Learned estimates of DFT results for known or invented materials (not first-principles results):

Calculations on YAs3S6 (P21/m, No. 11) with ML-r²SCAN+rVV10 and r²SCAN yield an electron polaron effective mass of 0.63 mₑ.